Predictions of a model fitted to DFT:

Compound  Symmetry  Theory  ε2^inter(2 eV)
Zn6AlHf  P4/mmm  ML-DFT-r2SCAN  27.1
Zr3Nb21FeSb3  Fm-3m  ML-DFT-r2SCAN  25.2
monoclinic Hf2NbBCu2Al3  #12  ML-DFT-r2SCAN  20.2
orthorhombic Mg5AlSi2  #55  ML-DFT-r2SCAN  31.5
monoclinic Tb4AuInSe2  #10  ML-r2SCAN+rVV10  10.7
Al51V3Si3Mo3Rh8  Pc  ML-DFT-r2SCAN  28.8
YPd2Ag  P4/mmm  ML-DFT-r2SCAN  21.7
Pd3Zn2Mg2  C2/m  ML-DFT-r2SCAN  8.1
tetragonal Sr4YZr2Co2Cu  #139  ML-DFT-r2SCAN  15.4
tetragonal Ti5TaRu4  #123  ML-DFT-r2SCAN  33.9
orthorhombic Pm3Co4  #71  ML-DFT-r2SCAN  25.5
tetragonal LaPdSiV2  #119  ML-DFT-r2SCAN  21.8
YAg2Sn2  Cmcm  ML-DFT-r2SCAN  19.4
Na3GeN  Cmcm  ML-DFT-r2SCAN  3.45
monoclinic Pd3GaSb  #11  ML-DFT-r2SCAN  17.4
orthorhombic LaSc4Si6Pd2  #72  ML-DFT-r2SCAN  19.3
Ti19AsS36  P-3m1  ML-DFT-r2SCAN  11.5
Ca2In16Ga2Ru3  Fdd2  ML-DFT-r2SCAN  28.8
rhombohedral Pd4GaGe3  #166  ML-DFT-r2SCAN  19.4
tetragonal Sr2Ni4GaSi3  #115  ML-DFT-r2SCAN  11.6
Th3Ni3Sn4  I-43d  ML-DFT-r2SCAN  20.0
tetragonal AgFe6Cu  #123  ML-DFT-r2SCAN  16.6
hexagonal MnAu15  #187  ML-DFT-r2SCAN  6.05
tetragonal LaNi2SbP  #129  ML-DFT-r2SCAN  15.7
tetragonal Zr2Nb2Mg  #139  ML-DFT-r2SCAN  22.6
Sc2SiNiPPd3  P4/nmm  ML-DFT-r2SCAN  16.6
BaCaPd2Zn2  P-3m1  ML-DFT-r2SCAN  13.0
tetragonal ZrCuGeSi  #129  ML-DFT-r2SCAN  21.1
CuGeP4  P21/c  ML-DFT-r2SCAN  13.5
Ca5Co4Ag  P4/mmm  ML-DFT-r2SCAN  14.4
Mg3AlSn2  Cmmm  ML-DFT-r2SCAN  31.9
CuPd2Zn  I4/mmm  ML-DFT-r2SCAN  16.4